A fitted model's guesses for materials that may not exist.

P63/mmc PtSn(10-11) on F-43m ZrCoBi(100) by ML-r2SCAN+rVV10 -> shortest distance across 2.48 Å
BaWO₄(001) (I4₁/a) with an YNi₂(100) (Fd3̄m) overlayer by ML-r2SCAN+rVV10 -> shortest distance across 2.03 Å